Ba3La2Pb3(0001) slab (space group P63/mcm, No. 193); ML-r²SCAN; work function: 2.3 eV
NbFe15P12Pd3Ru2(101) slab (space group P4/mmm, No. 123); ML-r²SCAN; work function: 4.6 eV
Sc6Te2Se(101) slab (space group Pnma, No. 62); ML-r2SCAN+rVV10; work function: 3.4 eV
Nb5BBi3 (space group P63/mcm), (11-20) surface; ML-r²SCAN; work function: 4.2 eV
W5SiC2 (space group I4/mcm), (100) surface; ML-r²SCAN; work function: 4.4 eV
Ag3CsTe4(001) slab (space group I-42m, No. 121); ML-r2SCAN+rVV10; work function: 4.2 eV
Ti2TaTl(110) slab (space group Fm-3m, No. 225); ML-r²SCAN; work function: 4.4 eV
Cu2Ge2MoTe5(10-1) slab (space group P2/c, No. 13); ML-r2SCAN+rVV10; work function: 4.9 eV
HfZr2O(100) slab (space group Cmmm, No. 65); ML-r²SCAN; work function: 3.8 eV
Y4Ti2Cu2Te9(11-20) slab (space group R3m, No. 160); ML-r2SCAN+rVV10; work function: 4.3 eV
Ir3Cu5 (space group R-3m), (10-17) surface; ML-r²SCAN; work function: 5.0 eV
VB6Mo6Pt(103) slab (space group P4/nmm, No. 129); ML-r²SCAN; work function: 4.7 eV